Estimated by a model fitted to DFT

Formula & Symmetry & System & Functional & Result \\
\hline
HfO2 & Pca21 & In interstitial carrying total charge +3, polar orthorhombic & estimated r2SCAN & energy barrier for diffusion (excluding formation) 2.15 eV \\
ZnS & F-43m & Hf substituting Zn and migrating via a Zn vacancy [0], zinc-blende & ML-r2SCAN & migration barrier 1.58 eV \\
Y3Al5O12 & Ia-3d & Ge interstitial in the -2 charge state, garnet & estimated HSE06 & long-range migration barrier 0.86 eV \\
InP & - & C_P–V_P complex [-2], zinc-blende & ML-HSE06 & diffusion barrier 2.35 eV \\